compound; method; remark; formation energy [eV/atom]
glassy SiAlBON (26.3 at.% Si, 6.9 at.% Al, 3.3 at.% B, 54.6 at.% O and 8.9 at.% N); ML-r²SCAN+rVV10; a learned potential made the glass; -2.64
glassy Te-Se-Ge (32 at.% Se and 25 at.% Ge, balance Te); ML-r²SCAN+rVV10; a learned potential made the glass; -0.05